Estimates for ideal, clean interfaces

ML-estimated r2SCAN+rVV10 gives a film of Pmmn RuB2(100) on Pnma PtSi(101) a work of interfacial separation of 3.15 J m⁻².
ML-estimated r2SCAN+rVV10 gives Fd-3m ZnAl2O4(111) on Cmcm Ta3N5(001) a work of interfacial separation of 2.79 J m⁻².
ML-estimated r2SCAN+rVV10 gives P43212 Cu2S(101) on Pm-3m BaSnO3(100) a work of interfacial separation of 0.85 J m⁻².
ML-estimated r2SCAN+rVV10 predicts that a film of I-42d CaGeN2(110) on P2/c LuTaO4(010) has a work of interfacial separation of 1.31 J m⁻².
ML-estimated r2SCAN+rVV10 gives a film of F-43m AgI(110) on P42/mnm MgF2(110) a work of interfacial separation of 0.38 J m⁻².
ML-estimated r2SCAN+rVV10 gives a film of Fm-3m YH2(111) on P63mc ZnO(0001)B (remark: this method failed a lab check: work of separation) a work of interfacial separation of 2.35 J m⁻².
ML-estimated r2SCAN+rVV10 predicts that a film of I41/amd Sn(101) on R-3m RbErS2(0001) (remark: this method failed a lab check: work of separation) has a work of interfacial separation of 0.29 J m⁻².
ML-estimated r2SCAN+rVV10 gives a film of I4/mmm WSi2(001) on P42/mmc PtS(101) (remark: this method failed a lab check: work of separation) a work of interfacial separation of 2.23 J m⁻².
ML-estimated r2SCAN+rVV10 gives Fm-3m ThP(100) on P42/mnm IrO2(110) a work of interfacial separation of 3.46 J m⁻².
ML-estimated r2SCAN+rVV10 gives a film of Fm-3m RbCl(100) on P-3m1 HfS2(0001) a work of interfacial separation of 0.23 J m⁻².
ML-estimated r2SCAN+rVV10 predicts that a film of P4/mmm TiAl(101) on Fm-3m CaS(100) (remark: this method failed a lab check: work of separation) has a work of interfacial separation of 0.86 J m⁻².
ML-estimated r2SCAN+rVV10 predicts that P4/nmm ZrSiS(001) on Cmc21 Y3GaO6(110) (remark: this method failed a lab check: work of separation) has a work of interfacial separation of 0.68 J m⁻².
ML-estimated r2SCAN+rVV10 gives a film of Fm-3m TbN(100) on Pnma ScAlO3(100) a work of interfacial separation of 1.47 J m⁻².
ML-estimated r2SCAN+rVV10 predicts that a film of P21212 Pd7Se4(110) on P6/mmm TaB2(0001) has a work of interfacial separation of 3.88 J m⁻².
ML-estimated r2SCAN+rVV10 predicts that a film of P6/mmm NbAu2(11-20) on Pm-3m Ca3PN(110) (remark: this method failed a lab check: work of separation) has a work of interfacial separation of 1.46 J m⁻².
ML-estimated r2SCAN+rVV10 predicts that a film of P63/mcm Y5Ge3(10-10) on F-43m ScNiBi(110) (remark: this method failed a lab check: work of separation) has a work of interfacial separation of 2.12 J m⁻².
ML-estimated r2SCAN+rVV10 gives the NiSi(210)–Cu(001) interface (remark: this method has passed no lab check, and failed one on pairs that react) a work of separation (WoS) of 3.04 J m⁻².
ML-estimated r2SCAN+rVV10 gives Pnma PtGe(001) on P63/mmc Zn(0001) a work of interfacial separation of 1.66 J m⁻².
ML-estimated r2SCAN+rVV10 predicts that a film of P6/mmm SrAg5(11-21) on Cmcm Ta3N5(110) (remark: this method failed a lab check: work of separation) has a work of interfacial separation of 1.38 J m⁻².
ML-estimated r2SCAN+rVV10 predicts that Cr(110) on Mo2B(101) (CuAl2 structure) (remark: this method has passed no lab check, and failed one on pairs that react) has a work of separation (WoS) of 4.3 J m⁻².
ML-estimated r2SCAN+rVV10 predicts that Pmmn Cu3Al(100) on R-3c FeBO3(10-11) (remark: this method failed a lab check: work of separation) has a work of interfacial separation of 1.69 J m⁻².
ML-estimated r2SCAN+rVV10 gives a film of Pm-3m ScPt3(100) on Fd-3m HfW2(100) a work of interfacial separation of 5.55 J m⁻².
ML-estimated r2SCAN+rVV10 gives a film of Cmcm ZrGe2(010) on Im-3m K(111) a work of interfacial separation of 1.24 J m⁻².
ML-estimated r2SCAN+rVV10 predicts that the Ni2B(112)–Ag(001) interface (remark: this method has passed no lab check, and failed one on pairs that react) has a work of separation (WoS) of 2.58 J m⁻².